Rough figures, taken from calculations and perturbed at random

bixbyite In2O3 (space group Ia-3), W substituting for In next to C at a site normally held by O by approximate HSE06 (remark: a level of C_O–W_In may be missing) -> binding energy for E_F pinned at the conduction band's bottom 2.47 eV
diamond, B substituting for C next to Si on the C site by approximate HSE06 -> energy released by the reaction B_C(-1) + Si_C(0) + 2 h⁺ → B_C–Si_C(+1) 0.74 eV
Hf0.5Zr0.5O2 in hafnia's polar orthorhombic form, with Hf and Zr in alternate (001) planes, Ti occupying one Hf site as a nearest neighbour of the Al-on-Hf substitution by approximate HSE06 (remark: Al_Hf–Ti_Hf can rearrange into a lower defect) -> complex binding energy for total charge 0 0.57 eV
β-Ga2O3 (space group C2/m), nearest-neighbour pair of F occupying one O site and one F atom in place of a host O atom by approximate HSE06 -> binding energy with the Fermi level at the conduction band's bottom -0.43 eV